Learned estimates of DFT results for possibly hypothetical materials (not simulated directly).

tetragonal ErReO₅ (I4̄); ML-PBE0; high-frequency relative permittivity: 3.13
orthorhombic YZn (Pnma); ML-r²SCAN; shear modulus: 28.2 GPa
rhombohedral AlSiSe (R3̄m), (101̄1) surface, from the bulk band edges; ML-r2SCAN+rVV10; VBM depth below vacuum: 5.14 eV
tetragonal Ba₂Fe₂OS₂F₂ (I4/mmm), interstitial fluorine (Fᵢ) diffusion, ion charge: -1, path: the easiest; ML-HSE06 on a learned potential's paths; activation barrier for hopping: 0.41 eV
hexagonal La₃CoIr₂In₃ (P6̄2m); ML-r²SCAN; formation energy from the elements: -0.62 eV atom⁻¹
ScNi2Ga on 6H-SiC(000-1); ML-r²SCAN; interface energy E_int: 1.09 J/m²
(Al₂O₃)₀.₈₀₆(Nb₂O₅)₀.₁₃₆(SiO₂)₀.₀₅₈ glass; ML-r2SCAN+rVV10 (remark: a learned potential made the glass); formation energy E_f: -3.16 eV atom⁻¹
AgBa/a-Al₂O₃ gate stack; ML-r²SCAN (remark: a learned potential made the glass); work per unit area to separate the interface without relaxation: 1.89 J/m²
NaGdO2 (Pnma); ML-HSE06, on the structure from r2SCAN+U; high-frequency relative permittivity: 3.32
WNi₄/AlGaSb₂(001) contact; ML-r²SCAN; interface energy E_int: 0.48 J/m²
SrGa2 (I41/amd), (110) surface; ML-r²SCAN; work function: 3.37 eV
a-SiO₂/(Sn,In)O_x/a-HfO₂ (Sn:In = 75:25 in the interlayer); ML-r²SCAN (remark: a learned potential made the glass; this method failed a lab check; the HfO2 is largely crystalline); V_th shift: -0.043 V
ZrSi₂(010) [Cmcm]/GeTe(100) [Fm3̄m], coincidence cell 3; ML-r2SCAN+rVV10 with HSE06 band edges (remark: this method failed a lab check); E_c − E_F at the interface: 0.29 eV
BL As₃Te₄; ML-r2SCAN+rVV10 (remark: this method failed a lab check); work of separation: 0.363 J/m²
rhombohedral KMnReN₄ (R3̄m); ML-r2SCAN+rVV10; bulk elastic modulus: 60 GPa
MgAl2O4 (Pnma), Li on Mg's site; ML-DD-RSH-CAM (remark: further charges may be stable); (-/0) level relative to the valence band maximum: 1.91 eV
népouite (1:1 nickel phyllosilicate) (P31m), (101̄0) surface; ML-r2SCAN+rVV10; E_surf: 1.28 J/m²
monoclinic Li₃Mn₂PaSe₆ (C2/m), iron substitutional on manganese; ML-HSE06 (remark: further charges may be stable); (0/+) level relative to the valence band maximum: 0.49 eV
tetragonal Th₃Sn₂S₃ (I4/mmm), (102) surface; ML-r2SCAN+rVV10; work function: 3.48 eV
amorphous Co81B10Si4P5; ML-r²SCAN (remark: a learned potential made the glass; the modulus is about 15% above a fully relaxed glass's); E: 165 GPa
alpha-trilithium borate, mercury substitutional on boron, at the chemical potential limit most favorable to the defect; ML-r2SCAN with HSE06 band edges (remark: further charges may be stable); formation energy with the Fermi level at midgap: 2.54 eV
Nb₅₅Si₄₅ glass; ML-r²SCAN (remark: a learned potential made the glass; the modulus is about 15% above a fully relaxed glass's); E: 188 GPa
SrGa2Si2O8 (C2/c), Li on Sr's site; ML-HSE06 (remark: further charges may be stable); (-/0) level relative to the valence band maximum: 0.85 eV
RhGe/InGaP₂(001) contact; ML-r²SCAN; interface energy E_int: 0.83 J/m²